* La4BeB7 (space group P-6m2): ML-PBEsol electrical resistivity at 300 K 62 μΩ-cm
* Ti3Co3Si9SnB (space group P63/mmc): ML-r2SCAN electrical resistivity at 300 K 34.0 μΩ-cm
* Li2ZnGe (space group F-43m): ML-PBEsol + SOC electrical resistivity at 300 K 41.4 μΩ-cm
* Pd48AlP15 (space group Cm): ML-r2SCAN electrical resistivity at 300 K 66 μΩ-cm
* Mg3Mn2Ga5B (space group Im-3m): ML-r2SCAN electrical resistivity at 300 K 34.7 μΩ-cm
* NiPtCuIn (space group F-43m): ML-r2SCAN electrical resistivity at 300 K 7.1 μΩ-cm
* BaSrIn4Cu2 (space group Cmcm): ML-PBEsol + SOC electrical resistivity at 300 K 33.2 μΩ-cm
* NaLu2Se4 (space group P2/m): ML-PBEsol electrical resistivity at 300 K 54 μΩ-cm
* Tb2Ga3Co2Ge5 (space group Pnnm): ML-r2SCAN electrical resistivity at 300 K 51 μΩ-cm
* La4SiNiAg17Pt12 (space group P3m1): ML-r2SCAN electrical resistivity at 300 K 23.7 μΩ-cm
* CdPt3O4 (space group P2/m): ML-r2SCAN electrical resistivity at 300 K 8.2 μΩ-cm
* CsBaPt2Au2 (space group C2/m): ML-PBEsol electrical resistivity at 300 K 31.2 μΩ-cm